Properties predicted by machine learning

non-crystalline La0.45Nb0.4Zr0.15O1.975 by ML-r2SCAN+rVV10 (remark: a learned potential made the glass) -> formation energy per atom -3.42 eV/atom